Learned estimates of DFT results for real and hypothetical materials (not simulated directly).

[ML-r2SCAN meta-GGA] LiHfZrInO6 (#5): ε_s = 17.7
[ML-r²SCAN+D4] Ge2Te3 (#148), temperature: 300: κ_L (avg., isotopically pure, 300 K, r2SCAN-BTE) = 0.59 W/m·K
[ML-r2SCAN meta-GGA] CaYSc8Mn4Ge10 (#123): bulk elastic modulus = 83 GPa
[ML-r2SCAN meta-GGA] TaON (P21/c), neutral Ta vacancy, Ta-rich: defect formation energy = 11.57 eV
[ML-r2SCAN meta-GGA] MgNi3 (#156), neutral Ni-site vacancy, in the nickel-rich limit: defect formation energy = 0.78 eV
[ML-r²SCAN+rVV10] ordered Rb0.5K0.5AuSe (#38): E_form = -0.80 eV per atom
[ML-r²SCAN+rVV10 and HSE06] PdV2F12 (P-1): high-frequency dielectric constant = 2.90
[ML-r²SCAN+rVV10 with HSE06 band edges] K(110) in contact with YF3(111): Schottky barrier to the conduction band = 2.27 eV